Approximate values: calculated results with some random noise added.

Going by approximate r2SCAN, the band offset shift (In₀.₅Al₀.₅As − In₀.₅Ga₀.₅As) for N replacing As at the interface between In₀.₅Al₀.₅As and the In₀.₅Ga₀.₅As(001) substrate (1.44 x 10^14 cm^-2) should be 0.01 eV.
For a system consisting of In on Hf's site next to Ta on Hf's site in monoclinic HfO2 (P21/c), the approximate PBE0 pair binding energy (isolated defects minus complex) for (In_Hf–Ta_Hf)′′ formed from In_Hf′ + Ta_Hf′ is about 0.03 eV.
The approximate r2SCAN value of the energy barrier for three-dimensional migration for interstitial Ti diffusion in zinc-blende ZnTe (F4̄3m, #216, 1+ charge state, unpaired electrons: 3) is 1.79 eV.
For monolayer WS2 on MoSi2(110) (remark: this method failed a lab check: a barrier's change between two contacts, against spectra), the approximate r²SCAN+rVV10 with HSE06 band edges ΦBp is about 1.7 eV.
With approximate r2SCAN, the energy barrier for migration within the (0 0 1) plane for vacancy-assisted diffusion of substitutional S on O sites in wurtzite zinc monoxide (P6₃mc, #186, neutral charge state) (remark: In r2SCAN, at the highest saddle, a mostly filled level lies 0.18 eV above the host's conduction edge, so with that method's gap the defect may not hold this charge there) is about 2.9 eV.
For reference, the approximate r2SCAN upper bound on the 3D migration barrier for interstitial In diffusion in monoclinic hafnium(IV) oxide (P2₁/c, #14, 3+ charge state) is 2.12 eV.
For a Σ13(510) grain boundary in Cu with C in hole 1 and O for its roomy atom and its tight atom taken out, we find the approximate r²SCAN (Ansatz, on a learned potential's structure, coarse mesh) average segregation energy per defect to be -1.03 eV.
Note on the ZrS₃/PtTeSe vdW heterojunction: CBM of ZrS₃ relative to PtTeSe with approximate r²SCAN+rVV10 with HSE06 band edges is about -0.09 eV.
For Bi replacing As at the interface between AlAs and the GaAs(001) substrate (0.78 x 10^14 cm^-2), the band offset shift (AlAs − GaAs) at the approximate r2SCAN level of theory is about 0.0 eV.
Approximate r2SCAN | vacancy-assisted diffusion of substitutional Al on Zr sites in rock-salt zirconium(III) nitride (Fm3̄m, #225) (remark: The lowest form has the vacancy as far from the guest as the definition allows, so they may repel, and be kept together only by the definition) | highest solute-jump saddle-point energy Esp | about 1.47 eV
Density functional theory with approximate r²SCAN+rVV10 puts the ideal work of separation (W_sep) for a CuZn(110)/MoB₂(011̄2) stack at 2.82 J m⁻².
With exchange and correlation described by approximate r²SCAN (Ansatz, on VASP's structure, spin orbit: False), the electron Schottky barrier shift ΔφBn for Sb for Si in plane 3 (site 1, with 4 Si as neighbours) at a contact of amorphous Mo0.33Si0.67 on Si, sample 2 is about -0.37 eV.
Result for F incorporated on the O sublattice adjacent to La incorporated on the Hf sublattice in monoclinic hafnium(IV) oxide (P2₁/c, #14), approximate HSE06 level, pair binding energy (isolated defects minus complex) for neutral pair from neutral constituents: 5.4 eV.
